Calculated results with some random noise added

Substitutional La on the Hf site and W substituting for Hf on neighbouring sites in HfZrO4 (Pc) (an ordered alloy) was studied in approximate HSE06, where its binding energy (positive if they attract) (La_Hf(-1) + W_Hf(-1) → La_Hf–W_Hf(-2)) equals -0.3 eV. The In_Hf-Lu_Hf pair in monoclinic HfO2 was studied in approximate HSE06 (remark: the host may rearrange around In_Hf–Lu_Hf(0)), where its binding energy (positive if they attract) (between neutral defects) equals 1.52 eV.